According to ML-r2SCAN+rVV10 on a learned potential's paths, migration of the Br vacancy in Ca4OBr6 [P6_3mc] (ion charge: -1, path: the easiest) has an activation energy for migration of 0.39 eV. At the ML-r2SCAN level, amorphous (Ta2O5)0.242(ZrO2)0.422(ZnO)0.335 (remark: a learned potential made the glass) shows a static relative permittivity εr of 20.1. At the ML-r2SCAN+rVV10 level, amorphous Sb13Se87 (remark: a learned potential made the glass) shows an E_form of 0.03 eV/atom. At the ML-DD-RSH-CAM level, Cl at the S position in S3N4 [P31c] (remark: further charges may be stable) shows a (0/+) donor level above the valence band of 1.98 eV.